Estimates, from a fitted model

Columns: ML-estimated bandgap [eV]; ML-estimated Debye temperature Θ_D [K]; ML-estimated highest optical phonon frequency [cm⁻¹]
Sc₀.₂Y₀.₈N = 1.52, 631, 490
Mn₀.₀₄Zn₄Te₈Pt₀.₉₆ = 0.78, 194, 210
FeO₀.₀₂Se₁.₉₈ = 0.96, 434, 330
CaY₂NiSe₅ [Immm] = 1.00, 243, 250
Ba3As2S7 = 2.43, 220, 430
CdSiAg2S4 = 2.72, 230, 530
Er₁.₈Cu₀.₂₉S₂.₇₁ = 2.13, 288, 360
Fe₃In₀.₁B₀.₉O₅ [Pbam] = 1.01, 493, 1100
TlP₅O₈ [Pc] = 4.63, 251, 1200
MgSc0.1Al0.9PO5 = 7.97, 699, 1200
Ge₀.₇₆Ga₀.₂₄O₂ [P4₂/mnm] = 4.65, 703, 880
Sm₉.₃Lu₀.₇S₁₉ [P4₂/n] = 2.00, 305, 360
Li₂Er₀.₉₃Eu₀.₉₃Nb₃O₁₀ = 1.84, 470, 800
TlB(NO₄)₂ = 3.59, 226, 1800
Rb2AgAuCl6 = 1.64, 145, 330
MnAg₄Sb₀.₈As₁.₂S₆ [P2₁/c] = 1.57, 182, 390
Si₀.₉₅Sn₀.₀₅Te₂ = 1.37, 154, 420
Ti₀.₈₈Pb₀.₁₂O₂ = 2.98, 600, 850
GeBi2Sb2Te7 = 0.24, 164, 160
Ga0.796In0.204As0.07Sb0.93 = 0.53, 254, 230
DySI = 3.47, 165, 290
HfS0.03Se2.97 = 1.08, 205, 300
NiWSF6 = 3.17, 250, 760
KCdBr₃ = 4.05, 155, 190